Values estimated by a neural network (not calculations):

ML-r2SCAN+U run on BaSrNb2Fe2O10 (Cmce) finished: hole mass = 3.03 m_e